Estimates, from a fitted model

Columns: ML-estimated shear modulus μ [GPa]; ML-estimated characteristic Debye temperature [K]
AlHfTe3 = 18.5 176
AlAu = 42.5 252
Nb0.4Ru1.6 = 132 423
TaI5 = 7.1 99.3
VBGa = 119 598
Mn2.3814Sn0.0486Fe0.47Ca0.12Al1.98Si3O12 = 96 720
N9H10S2 = 5.8 277
Pr5Al6In11 = 29.2 232
Yb2S3O12 = 25.8 327
MoCl6 = 6.8 170
Mg0.97Mn0.03O2H2 = 36.7 572
Ca0.9Sr0.1CO3 = 32.9 478
Na3FeF5 = 24.0 405
Ti2OS = 83 510
Ca3Tl2Se6 = 17.7 183
Ag3Au8 = 31.1 180